Estimates, from a fitted model

ML-estimated volume per atom [Å³]:
PrV$_{2}$ClO$_{9}$ (space group Pbcm, No. 57) = 14.69
Cs$_{2}$KAs$_{7}$ = 34.7
Zn$_{3}$SnFe$_{2}$ = 15.62
CrPSe3.92S0.08 = 23.1
BaDy$_{2}$B$_{4}$Ge$_{6}$ = 16.92
SrZr$_{0.7}$Ti$_{0.3}$O$_{3}$ = 13.19
GdGa$_{3}$S$_{6}$ = 21.5
Li$_{2}$CsFeF$_{6}$ = 14.22
In$_{2}$(TeO$_{3}$)$_{3}$ = 14.73
Na$_{2}$Ge$_{2}$IrH$_{2}$O$_{8}$ = 11.74
Tb3Si2S8Br = 22.2
KAgCS$_{3}$ = 22.9
Si$_{3}$Ir$_{2}$ = 14.32
PrCo3Si = 14.77
B$_{4}$EuIn$_{3}$O$_{12}$ = 10.81
CrInS$_{0.1}$O$_{2.9}$ = 10.79